Neural-network predictions (not simulated directly)

ML-r²SCAN run on ScGaZn (Pnma, orthorhombic), (101) facet finished: oxygen adsorption energy calculated with the r²SCAN functional = -2.44 eV
an ML model of the study of adsorption in HSE06 (starting from r²SCAN+rVV10's structures) run on SrKCl3 (Cmcm, orthorhombic), (010) facet finished: DFT-HSE06 adsorption energy of atomic hydrogen = 2.10 eV
ML-r²SCAN run on YPt7Sb2P2 (Cmme, orthorhombic), (001) facet finished: hydrogen adsorption energy calculated with the r²SCAN functional = -0.37 eV
ML-RPBE run on Ti2Mn2Al4CuAu3 (I4mm, tetragonal), (100) facet finished: E_ads(H) from RPBE = -0.41 eV
ML-BEEF-vdW, on RPBE's structures run on Hf2Zr4Ru5Rh2 (I4/mmm), (112) surface finished: OH adsorption energy (BEEF-vdW) = -1.86 eV
an ML model of the study of adsorption in HSE06 (starting from r²SCAN's structures) run on VPdAu (C2/m, monoclinic), (100) facet finished: DFT-HSE06 adsorption energy of atomic sulfur = -1.08 eV
ML-r²SCAN run on Pd8RhSb2 (C2/m, monoclinic), (110) facet finished: oxygen adsorption energy calculated with the r²SCAN functional = 1.07 eV
an ML model of the study of adsorption in HSE06 (starting from r²SCAN's structures) run on FeSiO3 (R-3, rhombohedral), (0001) facet finished: OH adsorption energy (HSE06) = -0.06 eV
ML-RPBE run on CaPdSb (I4/mmm, tetragonal), (101) facet finished: OOH adsorption energy (RPBE) = 2.28 eV
ML-RPBE run on Ti2BiS (R-3m, rhombohedral), (10-14) facet finished: E_ads(N) from RPBE = -0.36 eV
ML-RPBE run on GaVO4 (Cmcm, orthorhombic), (112) facet finished: E_ads(H) from RPBE = -0.20 eV
an ML model of the study of adsorption in HSE06 (starting from r²SCAN's structures) run on Al3RhS6 (Fdd2, orthorhombic), (110) facet finished: DFT-HSE06 adsorption energy of atomic hydrogen = -0.24 eV